ML-r²SCAN+rVV10 predicts that amorphous Ge0.41Se0.31Te0.28 (remark: a learned potential made the glass) has an average nearest-neighbor bond length of 2.548 angstrom.